Ni6Li2Se7 in No. 225; ML-r²SCAN; ρ 6.15 g cm⁻³